# Estimates from a network trained on simulations for known or invented materials

Formula, Symmetry, Case, Method, E_vac − E_VBM [eV]
TaPtCoO6(100) surface, "P42nm, No. 102", from the bulk band edges, ML-HSE06, 8.43
AlYLa2S6(010) surface, "P21/c, No. 14", from the bulk band edges, ML-r2SCAN, 6.24
NaC6H3O5N2·H2O(40-1) surface, "C2, No. 5", from the bulk band edges, ML-HSE06, 6.98
PdSn5Ca3Sr9O24(101) surface, "P-1, No. 2", from the bulk band edges, ML-r2SCAN, 4.52